Rough figures, taken from calculations and perturbed at random

1. diamond-cubic Ge (Fd-3m), As on Ge's site next to a vacancy of Ge: approximate hybrid DFT (HSE06) transition level below conduction band (-2/-3) 0.3 eV
2. beta-Si3N4 (P63/m), Hf on Si's site next to P on Si's site: approximate hybrid DFT (HSE06) transition level below conduction band (+1/-1) 2.01 eV